| Crystal | Symmetry | Case | Method | Remark | Result |
|---|---|---|---|---|---|
| LaMg4Mn | Pmma | - | ML-DFT (r2SCAN) | - | ΔH_f 0.00 eV atom⁻¹ |
| Zn9Sn5GeO21 | Pbcn | - | ML-GW (G0W0@r2SCAN) | - | predicted E_gap 3.43 eV |
| Pt/Si0.375Ge0.625 on GaAs(001) | - | - | ML-HSE06+SOC | this method failed a lab check | barrier height for holes going from Pt to Si0.375Ge0.625 -0.52 eV |
| SrSi2O5 | P-1 | - | ML-DFT (r2SCAN) | - | r2SCAN high-frequency relative permittivity 2.96 |
| a-Zn18Ta18La2.3O52.5N9.3 | - | - | ML-r2SCAN+rVV10 | a learned potential made the glass | material density 7.32 g/cm^3 |
| GaAs–AlP0.875Sb0.125 heterointerface, coherently strained to (001)-oriented InP | - | - | ML-HSE06+SOC | this method failed a lab check | barrier height for holes going from GaAs to AlP0.875Sb0.125 0.50 eV |
| HgZn3(ZrO3)4 | R32 | - | ML-DFT (r2SCAN) | - | electron band mass 0.53 m_e |
| film of fcc Pt (111) on cubic HfRu (110), lattice match 3 | - | - | ML-r2SCAN+rVV10 | this method failed a lab check | ideal work of separation 5.32 J/m^2 |
| Cu host with Hf solute at T = 800 K | - | - | ML-DFT (r2SCAN) | - | segregation free energy at grain boundaries (ΔF_seg) -0.83 eV |
| LaScF6 | R-3, #148 | - | ML-DFT (r2SCAN) | - | electron band mass 22.1 m_e |
| amorphous Ta51As49 oxynitride with 18% N | - | - | an ML model of a learned potential | - | mass density ρ_m 5.62 g/cm^3 |
| CaVAsO6 | P-31c | As on Ca's site | ML-r2SCAN with HSE06 band edges | further charges may be stable | E(0/−) - E_VBM 2.92 eV |
| La2Cu3Ga | P-6, #174 | - | ML-DFT (r2SCAN) | - | bulk modulus B_0 69 GPa |
| Ag2Al2SeS3 | C2 | F on S's site | ML-hybrid DFT (HSE06) | further charges may be stable | E(0/−) - E_VBM 2.20 eV |
| Zr(0001) on Ta-ended TaN(0001) (tungsten carbide structure) | - | - | ML-r2SCAN+rVV10 | this method failed a lab check | ideal work of separation 4.65 J/m^2 |
| amorphous niobium-arsenic (42 at.% Nb and 58 at.% As) | - | - | ML-r2SCAN+rVV10 | a learned potential made the glass | material density 6.67 g/cm^3 |
| Ti4O3N | Pm-3m, #221 | - | ML-DFT (r2SCAN) | - | ΔH_f -2.40 eV atom⁻¹ |
| Ir2PdGa3(101) slab | P4/mmm, #123 | - | ML-DFT (r2SCAN) | - | WF 4.72 eV |
| amorphous In53Hf30Ga17 oxide | - | - | ML-r2SCAN+rVV10 | a learned potential made the glass | material density 7.43 g/cm^3 |
| Ru3Al2Te(100) slab | P4/nmm, #129 | - | ML-RPBE | - | COOH adsorption energy (RPBE) -0.88 eV |
| ErH2 contact to AlGaSb2 (001) | - | - | ML-r2SCAN with HSE06 band edges | this method failed a lab check; 4f levels left out | Φ_Bn 0.24 eV |
| film of monoclinic ZrSe3 (001) on cubic GaSb (110) | - | - | ML-r2SCAN+rVV10 | this method failed a lab check | ideal work of separation 0.24 J/m^2 |
| Ca2LaFe6As6 | I4/mmm, #139 | - | ML-DFT (r2SCAN) | - | predicted E_gap 0.00 eV |
| 1L-SnSe in contact with Pd (111) | - | - | ML-r2SCAN+rVV10 | - | work of separation without relaxation 1.95 J/m^2 |
| CaSc3TaAg4S10 | R-3m, #166 | - | ML-DFT (r2SCAN) | - | hole mass 0.55 m_e |
| a-Si-Ti-Mg-O (cation ratio Si:Ti:Mg = 70:21:9) | - | - | ML-r2SCAN+rVV10 | a learned potential made the glass | tensile modulus 69 GPa |
| Cu4V3O8(02-21) slab | R3, #146 | - | ML-r2SCAN+U | - | surface energy 0.82 J/m^2 |
| Ag (001)/MgAl2O4 (001) (spinel type) interface | - | - | ML-r2SCAN+rVV10 with HSE06 band edges | - | Φ_Bn 3.04 eV |
| iron-zirconium-boron metallic glass (51 at.% Fe, 30 at.% Zr and 19 at.% B) | - | - | ML-DFT (r2SCAN) | a learned potential made the glass; the modulus is about 15% above a fully relaxed glass's | tensile modulus 123 GPa |
| Mn4Cr5InSi2Hg2S16 | Pmn21 | - | ML-r2SCANh | - | ε_∞ 7.45 |
| 1L-ZrS3 in contact with Ag (110) | - | - | ML-r2SCAN+rVV10 with HSE06 band edges | this method failed a lab check | Φ_Bn 0.05 eV |
| CsBa2GeO4F | I4/mcm, #140 | - | ML-DFT (r2SCAN) | - | r2SCAN high-frequency relative permittivity 3.23 |